ML-DFT-r2SCAN gives Be2 Si3 Sr3 Zn1 (010) [Cmcm] a surface energy of 0.85 J/m². ML-DFT-r2SCAN gives Hf9 Sb26 W3 [P1] a bulk modulus of 94 GPa. ML-r2SCAN with HSE06 band edges predicts that Fe5Si3 on Si(001), with segregated Li (remark: this method failed a lab check) has an electron barrier of 0.46 eV. an ML model of the study of adsorption in HSE06+D4 (starting from r2SCAN+rVV10's structures) predicts that the (101) surface of Lu3CrC4 [P2] has an adsorption energy of CO by HSE06+D4 of -2.26 eV.